All results below come from a machine-learned surrogate that estimates what the named method would give; none is a calculation or measurement. Some random noise has been added.

As for the Sc3In/Si (110) interface with substitutional Mg on the Si site (remark: an idealized interface), the segregation energy per atom (most stable interface position minus a position inside the semiconductor) with surrogate r2SCAN meta-GGA comes out at -2.39 eV.
The surrogate r2SCAN meta-GGA data give the energy of segregation (dopant at the optimal interface site minus dopant in the semiconductor) for the Zr interstitial at the interface between Pd5In3 and Si (111) (remark: an idealized interface) as about -2.5 eV.
[surrogate HSE06 hybrid DFT] The binding energy (positive if they attract) (between neutral defects) for the Sr-H pair (Sr(La)–H(i)) in hexagonal La2O3 (P-3m1, #164) is 4.5 eV.
With surrogate r2SCAN meta-GGA, the dopant segregation energy (positive if the dopant prefers the semiconductor interior to every interface site) for the PdGe (MnP type)/Si (111) interface with Na at an interstitial site (remark: an idealized interface) is -0.9 eV.
For the interstitial detachment energy (cost of moving the added interstitial far from the cluster, all species neutral) for an interstitial Zn atom bound to a single Bi3V defect in diamond cubic Si (Fd-3m), the surrogate HSE06 hybrid DFT value is about 2.58 eV.
The table lists the surrogate r2SCAN meta-GGA segregation energy (negative when the best interface site is more stable than a site inside the semiconductor) for one P atom in place of a host Si atom sitting between the NiAs (NiAs type) film and the SiGe (100) surface (remark: an idealized interface) as -0.9 eV.
Surrogate HSE06 hybrid DFT predicts the binding energy (positive if they attract) (between neutral defects) for an interstitial Al atom paired with an interstitial Au atom in cubic scandia (Ia-3) to be 3.49 eV.
When the Hf-on-Te substitution adjacent to an added Nb atom on top of the layer in single-layer MoTe2 is treated with surrogate HSE06 hybrid DFT, the neutral-pair binding energy (positive when the pair is more stable than its separate neutral parts) is 0.3 eV.
Surrogate HSE06 hybrid DFT predicts the incremental interstitial binding energy for a single Ru interstitial bound to the InV cluster in elemental silicon (remark: all defects neutral) to be 2.69 eV.
For the relaxed work of separation for the Sn (100)/scheelite-type HfGeO4 (001) interface with 8.5e14 S atoms per square centimetre (remark: this method failed a lab check: a work of adhesion's change between two substrates), the surrogate r²SCAN+rVV10 value is about 0.3 J m-2.
For reference, the surrogate HSE06 hybrid DFT binding energy for neutral defects (energy cost of separating the pair) for a pair made of a hydrogen interstitial defect and substitutional beryllium on the germanium site in zinc-blende Si0.5Ge0.5 (ordered alloy structure) is 1.7 eV.
As for Pd (111) on wurtzite-type ZnO (10-10) with a sheet density of 9.9e14 Cl atoms per cm² trapped beneath the film (remark: this method failed a lab check: a work of adhesion's change between two substrates), the relaxed work of separation (cost per unit area of detaching the film, with the impurity on the more favourable face) with surrogate r²SCAN+rVV10 comes out at about 0.8 J m-2.
Checked the surrogate HSE06 hybrid DFT pair binding energy (energy released on pairing) for neutral pair from neutral constituents for a La_Al-Cu_i pair in alpha-Al2O3 and got about 0.85 eV.
